Surrogate-model predictions

surrogate r²SCAN run on HfSiO4 in I41/amd, N migration by the interstitial mechanism, zircon-type, charge +1 finished: migration barrier = 2.03 eV